Approximate values from a learned model for real and hypothetical materials (not simulated directly).

[ML-r2SCAN+rVV10] TbHg(100) on top of trigonal silica(10-10): interface dipole = -1.9 eV
[ML-r2SCAN+rVV10] P63/mmc GaS(0001) on Pm-3m Ca3SnO(110): interface dipole = 1.8 eV